Surrogate-model predictions

At the ML-r²SCAN+rVV10 level, P63/mmc Ru(0001) on Fm-3m HoS(100) shows a work of separation of 2.43 J/m².